* ordered Cd0.5Zn0.5S0.25Se0.75 (C2, #5): ML-DFT-r2SCAN atomization energy per atom 2.77 eV/atom
* intermetallic Sc2Pd3Ga4 (C2/m, #12): ML-DFT-r2SCAN imaginary part of the dielectric constant due to interband transitions at 1.25 eV 32.9
* scandium iron oxide (ScFeO4) (C2221, #20): ML-r²SCAN+U c-axis hole effective mass 1.89 mₑ
* PAgS2 (P-421m, #113): ML-DFT-r2SCAN maximum shear piezoelectric response d_shear 12.4 pC/N